entry: Gd3 La1 O6 | ML-estimated relative permittivity | 19.9
The room-temperature ML-estimated static relative permittivity of Ca1 O13 W6 (R-3) comes to 14.1.
The ML-estimated zero-frequency dielectric constant of Cs1 Sb1 Se3 (room temperature) is 11.
Ba7P2H8O16 sample notes — ML-estimated static relative permittivity should be 14.2.
"Ca3 Ir1 Mg1 O6","ML-estimated static dielectric constant","11"
HoTiTa0.7Nb0.3O6's room-temperature ML-estimated static dielectric constant is 25.
ML-estimated zero-frequency dielectric constant (Br1 O9 Pb2 Rb5): 9.5